Calculated results with some random noise added

Q: What does approximate HSE give for Sr on Hf's site next to interstitial F in monoclinic HfO2 [P21/c] (remark: Sr_Hf–F_i(0) can rearrange into a lower defect; the host may rearrange around Sr_Hf–F_i(0); Sr_Hf–F_i can rearrange into a lower defect; the host may rearrange around Sr_Hf(0); the host may rearrange around F_i(0); F_i can rearrange into a lower defect)?
A: The binding energy (positive if they attract) (between neutral defects) is 2.21 eV.